compound	symmetry	functional	predicted band gap Eg [eV]
MgH2Se2O8	Pm, monoclinic	ML-r²SCAN+rVV10	4.29
Na2GdSnS4	P2/m, monoclinic	ML-r²SCAN+rVV10	0.00